Estimated by a model fitted to DFT

rhombohedral LAO (R$\bar{3}$c), K–Li defect pair (K$_{\mathrm{Al}}$–Li$_{\mathrm{i}}$) / surrogate HSE06 hybrid DFT / binding energy (positive if they attract) (Fermi level at mid-gap) 0.61 eV
gallium(III) phosphide, substitutional S on the P site next to interstitial vanadium / surrogate HSE06 hybrid DFT / binding energy (positive if they attract) (S_P(+1) + vanadium_i(0) + e⁻ → S_P–vanadium_i(0)) 0.49 eV
zinc(II) oxide, Cl–Li defect pair (Cl$_{\mathrm{O}}$–Li$_{\mathrm{i}}$) / ML-estimated HSE06 hybrid DFT / binding energy (positive if they attract) (Fermi level at the valence band's top) -0.43 eV
cubic scandia (Ia$\bar{3}$), Al–vacancy defect pair (AlSc–VO) / estimated HSE06 hybrid DFT / binding energy (positive if they attract) (Al_Sc(0) + v_O(+1) → Al_Sc–v_O(+1)) 0.27 eV
monoclinic HfO2 (P21/c), Sc on Hf's site next to Si on Hf's site / ML-HSE06 hybrid DFT / binding energy (positive if they attract) (Sc_Hf(-1) + Si_Hf(0) → Sc_Hf–Si_Hf(-1)) 0.25 eV
silicon, Ga–N defect pair (Ga$_{\mathrm{Si}}$–N$_{\mathrm{i}}$) / ML-HSE06 hybrid DFT / binding energy (positive if they attract) (Ga_Si(-1) + N_i(+1) → Ga_Si–N_i(0)) 0.93 eV
aluminum nitride, Mo–Sc defect pair (MoAl–ScAl) / ML-HSE06 hybrid DFT / binding energy (positive if they attract) (Mo_Al(+1) + Sc_Al(0) → Mo_Al–Sc_Al(+1)) 0.08 eV
β-silicon nitride, Si–Li defect pair (Si$_{\mathrm{N}}$–Li$_{\mathrm{i}}$) / ML-estimated HSE06 hybrid DFT / binding energy (positive if they attract) (between neutral defects) 3.48 eV
cubic Y2O3 (Ia-3), Mg on Y's site next to a vacancy of O / surrogate HSE06 hybrid DFT / binding energy (positive if they attract) (Mg_Y(-1) + v_O(+1) → Mg_Y–v_O(0)) 0.66 eV
HfSiO4 (I41/amd), Fe on Si's site next to Ta on Hf's site / surrogate HSE06 hybrid DFT / binding energy (positive if they attract) (Fe_Si(-2) + Ta_Hf(-1) → Fe_Si–Ta_Hf(-3)) 0.09 eV
alpha-aluminum oxide (R$\bar{3}$c), aluminum divacancy (VAl–VAl) / estimated HSE06 hybrid DFT / binding energy (positive if they attract) (v_Al(-1) + v_Al(-1) → v_Al–v_Al(-2)) 1.07 eV
tungstenite (tungsten disulphide) (P6$_{3}$/mmc), Ga–Se defect pair (GaS–SeS) / surrogate HSE06 hybrid DFT / binding energy (positive if they attract) (Ga_S(-2) + Se_S(0) → Ga_S–Se_S(-2)) 0.02 eV
gallium(III) arsenide, La–Ta defect pair (LaGa–TaGa) / ML-predicted HSE06 hybrid DFT / binding energy (positive if they attract) (La_Ga(0) + Ta_Ga(+2) → La_Ga–Ta_Ga(+2)) 0.11 eV
4H-silicon carbide (P6$_{3}$mc), Be–Lu defect pair (BeSi–LuC) / surrogate HSE06 hybrid DFT / binding energy (positive if they attract) (Be_Si(0) + Lu_C(+3) → Be_Si–Lu_C(+3)) 3.65 eV
α-quartz GeO2 (P3121), Be on Ge's site next to Hf on Ge's site / surrogate HSE06 hybrid DFT / binding energy (positive if they attract) (Be_Ge(-2) + Hf_Ge(0) → Be_Ge–Hf_Ge(-2)) 0.27 eV
2H-tungsten diselenide, Na–vacancy defect pair (NaW–VW) / ML-HSE06 hybrid DFT / binding energy (positive if they attract) (Na_W(-2) + v_W(-1) → Na_W–v_W(-3)) 1.53 eV
hexagonal lanthana (P$\bar{3}$m1), As–P defect pair (AsO–PLa) / surrogate HSE06 hybrid DFT / binding energy (positive if they attract) (between neutral defects) 2.17 eV
Si2N2O (Cmc21), Ga on Si's site next to a vacancy of O / ML-predicted HSE06 hybrid DFT / binding energy (positive if they attract) (Fermi level at the valence band's top) 1.64 eV
bromellite (beryllia), F–Se defect pair (FO–SeO) / ML-predicted HSE06 hybrid DFT / binding energy (positive if they attract) (F_O(-3) + Se_O(0) → F_O–Se_O(-3)) 1.22 eV
low quartz (silicon dioxide), N–Cu defect pair (N$_{\mathrm{O}}$–Cu$_{\mathrm{i}}$) / estimated HSE06 hybrid DFT / binding energy (positive if they attract) (N_O(0) + Cu_i(+1) → N_O–Cu_i(+1)) 1.33 eV
hexagonal boron nitride, Be–Hf defect pair (BeB–HfB) / surrogate HSE06 hybrid DFT / binding energy (positive if they attract) (Fermi level at the conduction band's bottom) -0.18 eV
wurtzite GaN (P63mc), S on N's site next to a vacancy of N / ML-HSE06 hybrid DFT / binding energy (positive if they attract) (S_N(+1) + v_N(-1) → S_N–v_N(0)) 1.03 eV
zircon-type ZrSiO$_{4}$, vacancy–Fe defect pair (V$_{\mathrm{Si}}$–Fe$_{\mathrm{i}}$) / ML-estimated HSE06 hybrid DFT / binding energy (positive if they attract) (v_Si(-2) + Fe_i(+1) → v_Si–Fe_i(-1)) 5.18 eV
monoclinic gallium(III) oxide, Cl–Li defect pair (ClO–LiGa) / ML-predicted HSE06 hybrid DFT / binding energy (positive if they attract) (Cl_O(+1) + Li_Ga(+1) → Cl_O–Li_Ga(+2)) 0.79 eV
indium(III) phosphide, vacancy–K defect pair (V$_{\mathrm{In}}$–K$_{\mathrm{i}}$) / ML-HSE06 hybrid DFT / binding energy (positive if they attract) (v_In(-2) + K_i(+1) → v_In–K_i(-1)) 1.19 eV
HZO (Pc), As–vacancy defect pair (AsHf–VHf), ordered alloy / surrogate HSE06 hybrid DFT / binding energy (positive if they attract) (As_Hf(+1) + v_Hf(0) → As_Hf–v_Hf(+1)) 0.66 eV
germanium, Bi–Pt defect pair (BiGe–PtGe) / ML-estimated HSE06 hybrid DFT / binding energy (positive if they attract) (between neutral defects) 0.77 eV
CuAu-I ordered GaInAs$_{2}$ (P$\bar{4}$m2), Mg–Li defect pair (Mg$_{\mathrm{Ga}}$–Li$_{\mathrm{i}}$), ordered alloy / ML-predicted HSE06 hybrid DFT / binding energy (positive if they attract) (Mg_Ga(-1) + Li_i(+1) → Mg_Ga–Li_i(0)) 0.36 eV
InGaZnO4 (P2/m), As on In's site next to interstitial H, an ordered alloy / ML-HSE06 hybrid DFT / binding energy (positive if they attract) (Fermi level at the conduction band's bottom) 0.72 eV
zinc-blende ZnS (F-43m), Sn on Zn's site next to interstitial Li / estimated HSE06 hybrid DFT / binding energy (positive if they attract) (Sn_Zn(0) + Li_i(+1) → Sn_Zn–Li_i(+1)) 0.42 eV